These calculated values have been blurred a little, so none is exact

## α-Al2O3, Y replacing an Al atom beside substitutional N on the O sublattice
approximate HSE06 results
ε(+1/0) measured down from the conduction band edge: 6.21 eV

## HfO2 (space group Pca21), Al on Hf's site next to Zr on Hf's site
approximate HSE06 results
E_C − ε(0/-1): 5.18 eV